{"compound": "K2LiAlF6", "space_group": "R-3m", "system": "(01-12) surface, from the bulk band edges", "method": "ML-DFT-r2SCAN", "ionization potential (IP) [eV]": 7.34}
{"compound": "monoclinic Cd2As2O7 (20-1)", "space_group": "C2/m", "system": "from the bulk band edges", "method": "ML-DFT-r2SCAN", "ionization potential (IP) [eV]": 7.93}
{"compound": "orthorhombic rubidium sodium mercury iodide (RbNaHg2I6)", "space_group": "Cmmm", "system": "(010) surface plane, from the bulk band edges", "method": "ML-r2SCAN+rVV10", "ionization potential (IP) [eV]": 6.13}
{"compound": "monoclinic cobalt vanadium oxide (CoVO4)", "space_group": "C2/m", "system": "(001) surface plane, from the bulk band edges", "method": "ML-r2SCAN+U", "ionization potential (IP) [eV]": 7.50}
{"compound": "rhombohedral Ba6Sb2Pb2O15 (2-1-13)", "space_group": "R3", "system": "from the bulk band edges", "method": "ML-DFT-HSE06", "ionization potential (IP) [eV]": 6.08}
{"compound": "C2H8I2CuN4", "space_group": "C2/c", "system": "(132) surface, from the bulk band edges", "method": "ML-r2SCAN+rVV10", "ionization potential (IP) [eV]": 5.37}
{"compound": "rhombohedral magnesium europium rhodium oxide (Mg3EuRhO6)", "space_group": "R-3c", "system": "(11-20) surface plane, from the bulk band edges", "method": "ML-DFT-r2SCAN", "ionization potential (IP) [eV]": 3.93}
{"compound": "monoclinic CaTiGeO5 (11-2)", "space_group": "C2/c", "system": "from the bulk band edges", "method": "ML-DFT-r2SCAN", "ionization potential (IP) [eV]": 7.69}
{"compound": "langasite-type Sr3Ga3TaSi2O14 (10-10)", "system": "from the bulk band edges", "method": "ML-DFT-r2SCAN", "ionization potential (IP) [eV]": 7.36}
{"compound": "monoclinic rubidium sodium cadmium oxide (RbNa7Cd2O6)", "space_group": "C2/m", "system": "(001) surface plane, from the bulk band edges", "method": "ML-r2SCAN+U", "ionization potential (IP) [eV]": 2.66}
{"compound": "Al4GaAsSe6S", "space_group": "C2/c", "system": "(110) surface, from the bulk band edges", "method": "ML-DFT-HSE06", "ionization potential (IP) [eV]": 6.10}
{"compound": "orthorhombic SiOS (103)", "space_group": "Pnma", "system": "from the bulk band edges", "method": "ML-DFT-HSE06", "ionization potential (IP) [eV]": 8.09}